Estimated by a model fitted to DFT

{"compound": "fcc Pd (100)/B2 ErMg (111)", "method": "surrogate r²SCAN+rVV10", "work of separation [J/m²]": 4.41}
{"compound": "cubic YIr2 (100)/hexagonal PtSn (10-10)", "method": "surrogate r²SCAN+rVV10", "work of separation [J/m²]": 3.09}
{"compound": "bcc W (100)/tetragonal Ba3In2O6 (001)", "method": "surrogate r²SCAN+rVV10", "remark": "this method failed a lab check: work of separation", "work of separation [J/m²]": 2.16}
{"compound": "P21/m TaSe3(10-2) on C2/m Nb6C5(110)", "method": "surrogate r²SCAN+rVV10", "work of separation [J/m²]": 2}
{"compound": "Pmc21 AlGaN2(010) [wurtzite (10-10)] on R-3m B6P(01-12)", "method": "surrogate r²SCAN+rVV10", "work of separation [J/m²]": 3.49}
{"compound": "orthorhombic Si2CN4 (100)/X1-La2SiO5 (010)", "method": "surrogate r²SCAN+rVV10", "work of separation [J/m²]": 1.53}
{"compound": "cubic CoSi (100)/hexagonal SrPd5 (10-10)", "method": "surrogate r²SCAN+rVV10", "work of separation [J/m²]": 3.53}
{"compound": "cubic RbBr (100)/orthorhombic InGaN2 (010) [wurtzite (10-10)]", "method": "surrogate r²SCAN+rVV10", "work of separation [J/m²]": 0.45}
{"compound": "P-6m2 ZrTe(10-11) on I-43m Pd16S7(110)", "method": "surrogate r²SCAN+rVV10", "work of separation [J/m²]": 3.17}
{"compound": "cubic LaZn (110)/cubic LuRh2 (100)", "method": "surrogate r²SCAN+rVV10", "work of separation [J/m²]": 3.26}
{"compound": "cubic YMg (100)/tetragonal Zr3Ge (100)", "method": "surrogate r²SCAN+rVV10", "work of separation [J/m²]": 2.71}
{"compound": "cubic SrHg (100)/β-In2S3 (001)", "method": "surrogate r²SCAN+rVV10", "remark": "this method failed a lab check: work of separation", "work of separation [J/m²]": 2.24}
{"compound": "cubic Nb3Sn (111)/C15 ScNi2 (111)", "method": "surrogate r²SCAN+rVV10", "work of separation [J/m²]": 3.68}
{"compound": "monoclinic HfSe3 (001)/tetragonal HfO2 (001)", "method": "surrogate r²SCAN+rVV10", "work of separation [J/m²]": 0.35}
{"compound": "cubic NiMnSb (111)/CsCl-type YbIn (111)", "method": "surrogate r²SCAN+rVV10", "work of separation [J/m²]": 2.41}
{"compound": "tetragonal Ir3Si (001)/orthorhombic Ti9Se2 (100)", "method": "surrogate r²SCAN+rVV10", "work of separation [J/m²]": 5.99}
{"compound": "rhombohedral Y2C (0001)/hexagonal LaGa2 (0001)", "method": "surrogate r²SCAN+rVV10", "work of separation [J/m²]": 2.63}
{"compound": "β-Mo2N (101)/hexagonal Re (10-10)", "method": "surrogate r²SCAN+rVV10", "work of separation [J/m²]": 6.25}
{"compound": "P-3m1 Ta2C(0001) on P-6m2 LiPd(0001)", "method": "surrogate r²SCAN+rVV10", "work of separation [J/m²]": 4.39}
{"compound": "monoclinic ZnV2O6 (001)/orthorhombic RuSb2 (010)", "method": "surrogate r²SCAN+rVV10", "work of separation [J/m²]": 0.33}
{"compound": "ZrSi2-type HfGe2 (021)/rhombohedral KNdS2 (0001)", "method": "surrogate r²SCAN+rVV10", "remark": "this method failed a lab check: work of separation", "work of separation [J/m²]": 0.38}
{"compound": "trigonal Zr5Te6 (10-11)/tetragonal NbAs (101)", "method": "surrogate r²SCAN+rVV10", "work of separation [J/m²]": 1.57}
{"compound": "P-3m1 Sb2Te(0001) on Cmcm BaPd(111)", "method": "surrogate r²SCAN+rVV10", "work of separation [J/m²]": 1.12}
{"compound": "hexagonal SrPd5 (10-10)/orthorhombic PdSi (101)", "method": "surrogate r²SCAN+rVV10", "work of separation [J/m²]": 3.55}
{"compound": "Pm-3m CuAu3(111) on Pm-3m NbRh3(111)", "method": "surrogate r²SCAN+rVV10", "work of separation [J/m²]": 3.67}
{"compound": "cubic Co2MnSi (111)/B2 YAg (111)", "method": "surrogate r²SCAN+rVV10", "work of separation [J/m²]": 3.4}
{"compound": "Pm-3m YPt3(111) on P63/mmc LiO(10-12)", "method": "surrogate r²SCAN+rVV10", "remark": "this method failed a lab check: work of separation", "work of separation [J/m²]": 2.6}
{"compound": "trigonal Ni2In3 (01-11)/tetragonal NbAs (001)", "method": "surrogate r²SCAN+rVV10", "work of separation [J/m²]": 2.95}
{"compound": "hexagonal Si3N4 (0001)/trigonal SnS2 (0001)", "method": "surrogate r²SCAN+rVV10", "work of separation [J/m²]": 0.43}
{"compound": "bcc W (111)/cubic HfC (100)", "method": "surrogate r²SCAN+rVV10", "work of separation [J/m²]": 3.11}
{"compound": "cubic ScS (100)/TiO2 (100) [P42/mnm]", "method": "surrogate r²SCAN+rVV10", "remark": "this method failed a lab check: work of separation", "work of separation [J/m²]": 1.39}
{"compound": "Cr(110) on MoN-ended MoN(11−20) (δ-MoN structure)", "method": "surrogate r²SCAN+rVV10", "remark": "this method has passed no lab check, and failed one on pairs that react", "work of separation [J/m²]": 4.02}